Machine-learning estimates, not calculations

VB2(10-11)/Li(110) junction; surrogate r2SCAN+rVV10; work of separation: 2.3 J m⁻²